Neural-network predictions for possibly hypothetical materials (not simulated directly):

Crystal; Space group; Method; Room-temperature resistivity [μΩ-cm]
La5Mg2Si10Pt3; #174; ML-r²SCAN; 67
Y-Pd-Cu compound YPd6Cu2; #136; ML-r²SCAN; 9.7